Surrogate-model predictions

ML-HSE06 run on monoclinic HfO2, La_Hf-N_i complex (remark: shallow levels aren't counted) finished: -2/-4 level relative to the VBM = 3.92 eV